Within ML-r2SCAN with HSE06 band edges, La vacancy in La6BO6N3 in Cmcm (remark: further charges may be stable) is found to have an acceptor ionization energy (0/−) of 0.66 eV.
BiO2 (dibismuth tetroxide) in C2/c, no. 15 was studied in ML-r2SCAN, averaged at 300 K, over all directions, where its mean hole effective mass m_h* equals 2.97 mₑ.
The (10-11) surface of Zr6MgO12 in R-3, no. 148 was studied in ML-r2SCAN+rVV10, where its γ_surf equals 1.33 J/m^2.
amorphous Zn59Sb31W10 oxide was studied in ML-r2SCAN with HSE06's shift (remark: a learned potential made the glass; this method failed a lab check), where its estimated optical band gap (Tauc) equals 3.19 eV.
Within ML-DFT (r2SCAN), CuBa2Ca in P21/m, no. 11 is found to have an elastic shear modulus of 6.5 GPa.
BaZn in Ama2 was studied in ML-DFT (r2SCAN), where its incompressibility equals 18.1 GPa.
crystalline Re3N on amorphous ZrO2 was studied in ML-DFT (r2SCAN) (remark: a learned potential made the glass; this method failed a lab check), where its metal gate effective work function equals 4.33 eV.
Within ML-DFT (r2SCAN), a-SiO2/(Ca,Rb)O_x/a-HfO2 (Ca:Rb = 75:25 in the interlayer) (remark: a learned potential made the glass; this method failed a lab check; the HfO2 is largely crystalline) is found to have a ΔVt of -1.215 V.